Rough figures, taken from calculations and perturbed at random

## orthorhombic HfO<sub>2</sub> (Pca2<sub>1</sub>, no. 29), Ti<sub>Hf</sub>–Sr<sub>Hf</sub> pair
approximate HSE06 results
triple acceptor level (−2/−3) below E<sub>c</sub>: 1.87 eV